Within ML-r2SCAN+rVV10 with HSE06 band edges, Ru (0001)/single-layer WSe2 (remark: this method failed a lab check) is found to have a φBn of 0.84 eV.
monolayer PtSe2 on PtTe was studied in ML-r2SCAN+rVV10 with HSE06 band edges (remark: this method failed a lab check), where its φBn equals 0.84 eV.